Estimated by a model fitted to DFT

We ran ML-predicted r²SCAN+rVV10 on Ni3C (10-14) (R-3c) on Ge (110) (Fd-3m) (remark: this method failed a lab check: work of separation) and found that its interface separation energy is 3.79 J m-2.
We ran ML-predicted r²SCAN+rVV10 on Pm-3m Ni3Ge(111) on Pm-3m YPd3(111) and found that its interface separation energy is 3.24 J m-2.
When N-terminated Ta2N (11−21) (ε-Fe2N structure) with a Sc (0001) overlayer is calculated with ML-predicted r²SCAN+rVV10 (remark: this method has passed no lab check, and failed one on pairs that react), the work of interfacial separation per unit area is 3.73 J m-2.
We ran ML-predicted r²SCAN+rVV10 on Sn (100) (I41/amd) on Mg (10-10) (P63/mmc) and found that its interface separation energy is 1.29 J m-2.
When P4/mmm PdHg(101) on I4/mmm TaNi2(001) is calculated with ML-predicted r²SCAN+rVV10, the interface separation energy is 3.18 J m-2.
When TaSb2 (10-1) (C2/m) on FeSe2 (010) (Pnnm) is calculated with ML-predicted r²SCAN+rVV10 (remark: this method failed a lab check: work of separation), the interface separation energy is 1.69 J m-2.
We ran ML-predicted r²SCAN+rVV10 on Cmcm TaB(001) on P63/mmc Ti2GaC(10-10) and found that its interface separation energy is 3.08 J m-2.
We ran ML-predicted r²SCAN+rVV10 on Mo3Ga (111) (Pm-3n) on TbVO4 (100) (I41/amd) (remark: this method failed a lab check: work of separation) and found that its interface separation energy is 1.9 J m-2.